Learned estimates of DFT results for real and hypothetical materials (not first-principles results)

Hf3Nb3SnGe2 (P3m1) by ML-r2SCAN -> highest plasma frequency ωp in any direction 2.70 eV
Mg14NiCu (Amm2) by ML-r2SCAN -> highest plasma frequency ωp in any direction 5.76 eV
Fe2Co9Al (P4/mmm) by ML-r2SCAN -> highest plasma frequency ωp in any direction 5.84 eV
Ca6Si6Hg3PtAu5 (Immm) by ML-r2SCAN -> highest plasma frequency ωp in any direction 4.28 eV
Fe2LiB6 (P6/mmm) by ML-r2SCAN -> highest plasma frequency ωp in any direction 2.69 eV
La3RhGa2 (Pnma) by ML-r2SCAN -> highest plasma frequency ωp in any direction 2.17 eV
Zr2CuAl (P4/mmm) by ML-r2SCAN -> highest plasma frequency ωp in any direction 3.96 eV
YZrPd5Sn2 (P4/mmm) by ML-r2SCAN -> highest plasma frequency ωp in any direction 3.76 eV
LaMgAl2Si (Imm2) by ML-r2SCAN -> highest plasma frequency ωp in any direction 4.60 eV
Y2Rh5Ga5 (Fmmm) by ML-r2SCAN -> highest plasma frequency ωp in any direction 4.32 eV
Mg4Zr4ZnSiIr2 (Pm) by ML-r2SCAN -> highest plasma frequency ωp in any direction 3.01 eV
BTiSe2 (R3m) by ML-r2SCAN+rVV10 -> highest plasma frequency ωp in any direction 2.14 eV
Ge3Cu2Al7 (R-3m) by ML-r2SCAN -> highest plasma frequency ωp in any direction 6.59 eV
ZrV4C (P6/mmm) by ML-r2SCAN -> highest plasma frequency ωp in any direction 3.15 eV
CoAg16Ir3Pd2 (Pmm2) by ML-r2SCAN -> highest plasma frequency ωp in any direction 4.75 eV
Y3Pt2Mg3 (P-62m) by ML-r2SCAN -> highest plasma frequency ωp in any direction 4.50 eV